Estimated by a model fitted to DFT

Compound; Theory; Remark; Result
TaN-terminated Ta₂N(101̄1) (ε-Fe2N type)/Ga(010) interface; estimated r2SCAN+rVV10; this method has passed no lab check, and failed one on pairs that react; interface separation energy 2.31 J/m2
α-W(110)/TaN(101̄0) (P6̄2m); estimated r2SCAN+rVV10; -; work of separation per unit area 4.73 J/m2
InTe(100)/SnO₂(100); estimated r2SCAN+rVV10; this method failed a lab check: work of separation; work of separation per unit area 0.66 J/m2
NiAl(110) on VSi2(0001) (C40 structure); estimated r2SCAN+rVV10; this method has passed no lab check, and failed one on pairs that react; interface separation energy 3.3 J/m2
In(001)/CuInS₂(101); estimated r2SCAN+rVV10; this method failed a lab check: work of separation; work of separation per unit area 0.95 J/m2
TiRu(110)/RuSb₂(110); estimated r2SCAN+rVV10; this method failed a lab check: work of separation; work of separation per unit area 2.87 J/m2
NbRu(101)/SrSn(010); estimated r2SCAN+rVV10; -; work of separation per unit area 1.97 J/m2
V(110)/NbGe₂(101̄0); estimated r2SCAN+rVV10; -; work of separation per unit area 4.03 J/m2
cubic PbTiO₃(110)/Si(100); estimated r2SCAN+rVV10; -; work of separation per unit area 2.09 J/m2
HfSi(210) (FeB type)/Ce(111) interface; estimated r2SCAN+rVV10; this method has passed no lab check, and failed one on pairs that react; interface separation energy 2.81 J/m2
Cmce Ga(111) on Cmcm VB(001); estimated r2SCAN+rVV10; -; work of separation per unit area 3.97 J/m2
SrSn(111)/Co₂AlSi₂(0001); estimated r2SCAN+rVV10; -; work of separation per unit area 1.72 J/m2